At the ML-r2SCAN+rVV10 level, monoclinic C5H4BrClCuN (P2_1/c) shows a universal anisotropy index of 3.6.

According to ML-r2SCAN, tetragonal SrSc2Se4 (I422) has a universal anisotropy index of 0.34.

At the ML-r2SCAN level, tetragonal HfNb5Al2Bi8 (P-4m2) shows a universal anisotropy index of 0.214.

At the ML-r2SCAN level, rhombohedral TaGa3 (R-3m) shows a universal anisotropy index of 0.219.

At the ML-r2SCAN level, Ca2CoHg7 (P-4m2) shows a universal anisotropy index of 2.20.

According to ML-r2SCAN, Mo6NiAg (P-6m2) has a universal anisotropy index of 0.43.

According to ML-r2SCAN, orthorhombic LaSc4As5 (Immm) has a universal anisotropy index of 0.49.

At the ML-r2SCAN+rVV10 level, orthorhombic Ra4AsPO (Cmcm) shows a universal anisotropy index of 0.34.

At the ML-r2SCAN level, trigonal Mo8Cd2C7 (P3m1) shows a universal anisotropy index of 0.37.

According to ML-r2SCAN+U, CoPtCrO6 (P42nm) has a universal anisotropy index of 2.35.

According to ML-r2SCAN, cubic LaNi4In12 (Im-3) has a universal anisotropy index of 0.102.

According to ML-r2SCAN, TiMn2 (P63/mmc) has a universal anisotropy index of 0.043.